Sr₂CuUS₅ (Cmc2₁)
functional: ML-r2SCAN meta-GGA
mh*: 2.4 m₀

Ba₃As₁₄ (R3̄m), (112̄3) facet
functional: ML-r2SCAN+rVV10
E_surf: 0.4 J m-2

SrHf10InGa3Sn8 (Amm2), (100) surface
functional: ML-DFT (PBEsol)
E_surf: 1.0 J m-2

VMoS₄ (2L)
functional: ML-r2SCAN+rVV10
remark: this method failed a lab check
work of adhesion: 0.37 J m-2

Y₂IrO₅ (P1̄), H in an interstitial position
functional: ML-r2SCAN with HSE06 band edges
remark: further charges may be stable
(+/0) donor level above the valence band: 1.3 eV

Zr₃NbSe₈ (R3̄m)
functional: ML-r2SCAN+rVV10
ΔHf: -1.4 eV per atom

Ti10Al10Au3N17 (I4/mmm)
functional: ML-r2SCAN meta-GGA
incompressibility: 226 GPa

Ca3Y15CuRh5 (P21/c)
functional: ML-r2SCAN meta-GGA
estimated band gap: 0.0 eV

C₂AsP (I4̄2d), (102) facet
functional: ML-r2SCAN meta-GGA
E_surf: 1.4 J m-2

LiBaAlP₂ (C2/m)
functional: ML-r2SCAN and r2SCAN+rVV10
clamped-ion dielectric permittivity ε(∞): 7.6

CrZn₃P₄ (P2₁/c)
functional: ML-r2SCAN+rVV10
incompressibility: 83 GPa

W₂B (P3̄1m)
functional: ML-PBEsol with spin–orbit coupling
electron-phonon resistivity at 300 K: 35 uOhm cm

LaAlN2 (P-1), (010) surface, from the bulk band edges
functional: ML-HSE06 hybrid DFT
E_vac − E_VBM: 3.3 eV

GeBi₄Te₆S (P3̄m1)
functional: ML-r2SCAN and r2SCAN+rVV10
static εr: 153

Ba₂NiCu₂MoO₈ (P4/mmm)
functional: ML-r2SCAN+U
ΔHf: -1.9 eV per atom

Ca₃Nb₃Ru₅Au₃ (Im3̄m)
functional: ML-r2SCAN meta-GGA
ΔHf: -0.2 eV per atom

Ba₃CrCl₅ (I4/mcm), (101) facet
functional: ML-r2SCAN+U
E_surf: 0.3 J m-2

Ba₂NiPtO₆ (P2₁/m)
functional: ML-r2SCAN meta-GGA
shear modulus G: 33 GPa

yttrium hexaboride (111) (calcium hexaboride structure) covered by tantalum(110)
functional: ML-r2SCAN+rVV10
remark: this method failed a lab check
interfacial work of separation: 3.6 J m-2

magnesium titanate (101̄4) (ilmenite structure) covered by rhenium(0001)
functional: ML-r2SCAN+rVV10 with HSE06 band edges
n-type Schottky barrier: 1.1 eV

rhombohedral ZnPdF₆(0001)/tetragonal silver indium sulfide (101) heterointerface
functional: ML-r2SCAN+rVV10 with HSE06 band edges
valence-band offset (ZnPdF₆ minus AgInS₂): -2.9 eV

Ti₂N₂Se (P6₃/mmc), (101̄1) facet
functional: ML-r2SCAN meta-GGA
electron work function: 5.0 eV

CaZnO₂ (Cmcm), (100) facet, from the bulk band edges
functional: ML-HSE06 hybrid DFT
E_vac − E_VBM: 5.9 eV

Sc₂MgPd₃ (P4/mmm)
functional: ML-r2SCAN meta-GGA
ΔHf: -0.8 eV per atom